Estimated by a model fitted to DFT

Compound & Method & Remark & Work of separation [J/m²] \\
\hline
B2 TbZn(100) covered by B35 CoSn(10-10) & surrogate r2SCAN+rVV10 & - & 3.3 \\
tetragonal Sn(100) covered by body-centered cubic W(100) & surrogate r2SCAN+rVV10 & - & 3.6 \\
L12 VRh$_3$(100) covered by rock-salt NbN(100) & surrogate r2SCAN+rVV10 & - & 3.6 \\
tetragonal Pd$_4$Se(100) covered by tetragonal Hf$_3$Te$_2$(001) & surrogate r2SCAN+rVV10 & - & 1.5 \\
P-3m1 Ag2F(01-11) on R-3m LiPb(10-11) & surrogate r2SCAN+rVV10 & - & 2.3 \\
Ba(110)–MgB-ended MgB$_2$(10−14) interface & surrogate r2SCAN+rVV10 & this method has passed no lab check, and failed one on pairs that react & 1.6 \\
tetragonal CdAs$_2$(100) covered by rhombohedral RbSmS$_2$(0001) & surrogate r2SCAN+rVV10 & - & 0.7 \\
Pm-3m LaPd3(110) on Im-3m Ta(100) & surrogate r2SCAN+rVV10 & - & 4.4 \\
orthorhombic BiInO$_3$(110) covered by inverse perovskite Ti$_3$InN(100) & surrogate r2SCAN+rVV10 & this method failed a lab check: work of separation & 2.3 \\
cubic Cs$_2$PbCl$_6$(110) covered by FeB-type ZrGe(010) & surrogate r2SCAN+rVV10 & this method failed a lab check: work of separation & 1.7 \\
I4/mmm KrF2(101) on F-43m BN(110) & surrogate r2SCAN+rVV10 & - & 2.2 \\
cation-ordered rock-salt Li$_3$NbO$_4$(110) covered by cubic NbO(110) & surrogate r2SCAN+rVV10 & this method failed a lab check: work of separation & 1.5 \\
rhombohedral Pt$_3$Te$_4$(0001) covered by B1 LaBi(100) & surrogate r2SCAN+rVV10 & - & 0.8 \\
fcc Cu(110) covered by tetragonal Ta$_3$B$_2$(100) & surrogate r2SCAN+rVV10 & - & 4.3 \\
CsCl-type TbMg(100) covered by fluorite-type PtIn$_2$(111) & surrogate r2SCAN+rVV10 & - & 2.6 \\
orthorhombic SrCaGe(100) covered by cubic HfO$_2$(110) & surrogate r2SCAN+rVV10 & - & 1.4 \\